Properties predicted by machine learning for known or invented materials:

When v_Pd in BaPdSc₂O₆ (Pnma) (in the growth that favours it most) is calculated with ML-r²SCAN with HSE06 band edges (remark: further charges may be stable), the formation energy (EF = Eg/2) is 4.5 eV.
When BaZn (Pm-3m) is calculated with ML-DFT (r2SCAN) (remark: without LO-TO splitting), the highest phonon wavenumber at q = 0 (without LO–TO splitting) is 105 1/cm.
We ran ML-DFT (r2SCAN) on LiLa₃Ge₃ (C2/m) and found that its shear modulus G is 36 GPa.
We ran ML-DFT (r2SCAN) on Sc₄Ir₂PdZn (P-31m) and found that its formation enthalpy is -0.9 eV atom⁻¹.
When Y2ZrPt4Sb3 (P-4m2) is calculated with ML-DFT (r2SCAN), the bare plasma frequency ωpl is 2.6 eV.
We ran ML-DD-RSH-CAM on Mg_Ga in NaGaS₂ (I-42d) (remark: further charges may be stable) and found that its charge-state transition level (0/-) referenced to the VBM is 1.2 eV.
When the (110) surface of PmOCl (P4/nmm) (from the bulk band edges) is calculated with ML-DFT (r2SCAN) (remark: 4f levels left out), the IP is 6.4 eV.
When monolayer SnO on Mg(0001) is calculated with ML-r²SCAN+rVV10, the work of separation without relaxation is 0.3 J/m².